# Values estimated by a neural network for possibly hypothetical materials

ML-r2SCAN+rVV10 with HSE06 band edges predicts that HfSi(001) on a NbO₂(101) substrate (remark: this method failed a lab check) has an electron barrier of 0.34 eV.
ML-r2SCAN+rVV10 with HSE06 band edges gives P213 PtAl(100) on C2/c Ba2ZnO3(001), fit 3 (remark: this method failed a lab check) an electron barrier of 1.37 eV.
ML-r2SCAN+rVV10 with HSE06 band edges gives Pnma MoGe2(001) on Amm2 KNbO3(100), fit 2 (remark: this method failed a lab check) an electron barrier of -0.06 eV.
ML-r2SCAN+rVV10 with HSE06 band edges gives NbIr(100) on a Cu₂CdSiSe₄(010) substrate (remark: this method failed a lab check) an electron barrier of 0.68 eV.
ML-r2SCAN+rVV10 with HSE06 band edges predicts that Ir₂Si(010) on a CdO(100) substrate, fit 2 (remark: this method failed a lab check) has an electron barrier of -0.97 eV.
ML-r2SCAN+rVV10 with HSE06 band edges predicts that Pt₂Si(100) on a ScVO₄(101) substrate (remark: this method failed a lab check) has an electron barrier of 0.85 eV.
ML-r2SCAN+rVV10 with HSE06 band edges gives Sr₃SnO(110) on a B₆As(10-11) substrate (remark: this method failed a lab check) an electron barrier of 1.33 eV.
ML-r2SCAN+rVV10 with HSE06 band edges gives P213 CoSi(100) on F-43m InAs(100) (remark: this method failed a lab check) an electron barrier of -0.16 eV.
ML-r2SCAN+rVV10 with HSE06 band edges predicts that WSi₂(001) on a trigonal SiO₂(10-10) substrate (remark: this method failed a lab check) has an electron barrier of 3.31 eV.
ML-r2SCAN+rVV10 with HSE06 band edges predicts that Cu(100) on a Ge₂As₂Te₅(0001) substrate, fit 2 (remark: this method failed a lab check) has an electron barrier of 0.01 eV.
ML-r2SCAN+rVV10 with HSE06 band edges gives Au(111) on a GeSe(100) substrate, fit 2 (remark: this method failed a lab check) an electron barrier of 0.80 eV.
ML-r2SCAN+rVV10 with HSE06 band edges predicts that LuMg(100) on a hexagonal MoS₂(0001) substrate (remark: this method failed a lab check) has an electron barrier of 0.58 eV.
ML-r2SCAN+rVV10 with HSE06 band edges gives MgAu(110) on a K₂SO₄(100) substrate (remark: this method failed a lab check) an electron barrier of 2.43 eV.
ML-r2SCAN+rVV10 with HSE06 band edges predicts that ThN(100) on a Rb₂PtS₂(001) substrate (remark: this method failed a lab check) has an electron barrier of 0.56 eV.
ML-r2SCAN+rVV10 with HSE06 band edges predicts that In(001) on a BaSrTi₂O₆(110) [perovskite (100)] substrate (remark: this method failed a lab check) has an electron barrier of 0.15 eV.
ML-r2SCAN+rVV10 with HSE06 band edges gives Fm-3m CoSi2(111) on Pna21 ZnGeN2(010) (remark: this method failed a lab check) an electron barrier of 0.91 eV.
ML-r2SCAN+rVV10 with HSE06 band edges gives WC(10-10) on a CaZrO₃(010) substrate, fit 2 (remark: this method failed a lab check) an electron barrier of 2.65 eV.
ML-r2SCAN+rVV10 with HSE06 band edges predicts that P6/mmm NdGa2(0001) on R-3c LaAlO3(10-14) (remark: this method failed a lab check; 4f levels left out) has an electron barrier of 0.86 eV.
ML-r2SCAN+rVV10 with HSE06 band edges gives Pm-3m CuAu3(110) on Pna21 ZnSiN2(010), fit 2 (remark: this method failed a lab check) an electron barrier of 2.60 eV.
ML-r2SCAN+rVV10 with HSE06 band edges gives HoMg(111) on a Ge(111) substrate (remark: this method failed a lab check; 4f levels left out) an electron barrier of 0.40 eV.
ML-r2SCAN+rVV10 with HSE06 band edges gives Nb₅Ge₃(101) on a rhombohedral GeTe(11-20) substrate (remark: this method failed a lab check) an electron barrier of 0.59 eV.
ML-r2SCAN+rVV10 with HSE06 band edges predicts that Pt₂Te₃(0001) on a Lu₂O₃(100) substrate (remark: this method failed a lab check) has an electron barrier of 2.89 eV.
ML-r2SCAN+rVV10 with HSE06 band edges predicts that LaMg(110) on a ZnF₂(110) substrate, fit 2 (remark: this method failed a lab check) has an electron barrier of 0.57 eV.
ML-r2SCAN+rVV10 with HSE06 band edges predicts that hexagonal Co(0001) on a Bi₂Te₃(0001) substrate (remark: this method failed a lab check) has an electron barrier of -0.82 eV.
ML-r2SCAN+rVV10 with HSE06 band edges gives SrPd₂(111) on a CaZn₂As₂(0001) substrate (remark: this method failed a lab check) an electron barrier of 0.82 eV.
ML-r2SCAN+rVV10 with HSE06 band edges gives FeAl₃Si₂(100) on a Zn₂SnO₄(100) [spinel (110)] substrate (remark: this method failed a lab check) an electron barrier of -0.18 eV.
ML-r2SCAN+rVV10 with HSE06 band edges gives NbIr(100) on a Ba₅Sb₄(100) substrate (remark: this method failed a lab check) an electron barrier of 0.33 eV.
ML-r2SCAN+rVV10 with HSE06 band edges gives fcc Co(110) on a cubic GeTe(100) substrate (remark: this method failed a lab check) an electron barrier of 0.32 eV.
ML-r2SCAN+rVV10 with HSE06 band edges predicts that I4/mmm ZrH2(101) on I-42d AgInS2(101) (remark: this method failed a lab check) has an electron barrier of 0.04 eV.
ML-r2SCAN+rVV10 with HSE06 band edges predicts that Nb₅N₆(10-12) on an AlN(10-10) substrate (remark: this method failed a lab check) has an electron barrier of 2.58 eV.
ML-r2SCAN+rVV10 with HSE06 band edges predicts that I4/mmm MoSi2(001) on P63/m Si3N4(10-10) (remark: this method failed a lab check) has an electron barrier of 3.37 eV.
ML-r2SCAN+rVV10 with HSE06 band edges predicts that Mo₂C(010) on a PdSe₂(001) substrate (remark: this method failed a lab check) has an electron barrier of 0.37 eV.